{"formula": "Ra3As4O13", "sg": "P-1, No. 2", "xc": "ML-r2SCAN meta-GGA", "CB1–CB2 separation [eV]": 1.05}
{"formula": "P4mm PbTiO3(100) on Pmmm KAuO2(010)", "xc": "ML-r2SCAN+rVV10", "potential step due to the interface dipole [eV]": 2.26}
{"formula": "Fm-3m Co2MnGe(100) on Fm-3m MgO(100)", "xc": "ML-r2SCAN+rVV10", "potential step due to the interface dipole [eV]": 1.96}
{"formula": "CoSrF4", "sg": "I4/mcm, No. 140", "xc": "ML-r2SCAN+U shifted to the HSE06 gap", "linear absorption coefficient (direct transitions, 589 nm) [per μm]": 0.0}
{"formula": "PdV2F", "sg": "P4/mmm", "xc": "ML-r2SCAN meta-GGA", "optical reflectivity R at 450 nm [%]": 51.5}
{"formula": "TaCoMnO6", "sg": "P42nm, No. 102", "xc": "ML-r2SCAN+U", "T_ord (mean field) [K]": 32}
{"formula": "P4/mmm CuAu(110) on Pm-3m LaAlO3(110)", "xc": "ML-r2SCAN+rVV10", "shortest interatomic distance across the interface [Å]": 1.93}
{"formula": "CdAl2GeAs4", "sg": "I-4", "case": "interstitial H", "xc": "ML-r2SCAN+rVV10, against HSE06's band edges", "deepest defect energy level (above the VBM or below the CBM, whichever is closer) [eV]": 0.61}